Surrogate-model predictions (not simulated directly).

With ML-r2SCAN+U, we obtain for Va_V[0] in Ba4Ta3VO12 in Im-3m (V-rich) a formation energy of 0.88 eV. With ML-r2SCAN+rVV10, we obtain for Vac_Na[0] in KNaSe in P63/mmc (Na-rich) a formation energy of 2.73 eV. Calculations on Vac_O[0] in C7H8KNO3 in P21/c (O-rich) with ML-r2SCAN yield a formation energy of 3.17 eV. With ML-r2SCAN, we obtain for Vac_N[0] in Sc2Ge5N3 in R-3m (N-rich) a formation energy of 2.33 eV. With ML-r2SCAN, we obtain for Vac_Pt[0] in LaPtSn3 in P21/m (Pt-rich) a formation energy of 2.13 eV. Calculations on Vac_S[0] in AgZr2S4 in R-3m (S-rich) with ML-r2SCAN yield a formation energy of 2.97 eV. With ML-r2SCAN, we obtain for Vac_Os[0] in CaSOsO6 in P-31c (Os-rich) a formation energy of 3.23 eV. With ML-r2SCAN, we obtain for a neutral Sb vacancy in NaSb in Pnma (Sb-rich) a formation energy of 1.04 eV. With ML-r2SCAN, we obtain for Vac_Ir[0] in Ca2Ir3Zn in R-3m (Ir-rich) a formation energy of 1.60 eV. Calculations on Vac_Ge[0] in Y12Co5Ge in Immm (Ge-rich) with ML-r2SCAN yield a formation energy of 2.95 eV. With ML-r2SCAN, we obtain for Vac_Mo[0] in Mo5Ge3 in I4/mcm (Mo-rich) a formation energy of 0.54 eV. Calculations on Vac_O[0] in PbMoTeO6 in P-6c2 (O-rich) with ML-r2SCAN yield a formation energy of 2.95 eV. Calculations on a neutral P vacancy in MgPTe3 in P21/c (P-rich) with ML-r2SCAN+rVV10 yield a formation energy of 1.79 eV. With ML-r2SCAN, we obtain for Vac_Sr[0] in MgCuSr2 in Cmcm (Sr-rich) a formation energy of 1.40 eV. Calculations on Vac_Na[0] in Na3GeTe3 in P21/c (Na-rich) with ML-r2SCAN+rVV10 yield a formation energy of 2.52 eV. With ML-r2SCAN+rVV10, we obtain for Vac_Te[0] in AlSn3Te4 in Pm-3m (Te-rich) a formation energy of 1.52 eV. With ML-r2SCAN, we obtain for Vac_Y[0] in BaYAgSeS2 in Cmcm (Y-rich) a formation energy of 8.37 eV. With ML-r2SCAN, we obtain for a neutral S vacancy in LiCa3GaAs2S2 in P2/m (S-rich) a formation energy of 5.40 eV. With ML-r2SCAN+rVV10, we obtain for Vac_Cd[0] in ordered CdTe0.5Se0.5 in R3m (Cd-rich) a formation energy of 2.64 eV. Calculations on a neutral Co vacancy in Zn11Co4Ag11 in Pm (Co-rich) with ML-r2SCAN yield a formation energy of 0.22 eV. With ML-r2SCAN, we obtain for Vac_Tm[0] in Nd2ErTm3 in C2/c (Tm-rich) a formation energy of 1.68 eV. With ML-r2SCAN, we obtain for Vac_Al[0] in Al2Co17 in R-3m (Al-rich) a formation energy of 2.55 eV. Calculations on Vac_Se[0] in K2ZrTeSe2 in Cmcm (Se-rich) with ML-r2SCAN+rVV10 yield a formation energy of 4.10 eV. With ML-r2SCAN+rVV10, we obtain for a neutral Pt vacancy in La2Pt in I4/mmm (Pt-rich) a formation energy of 3.01 eV.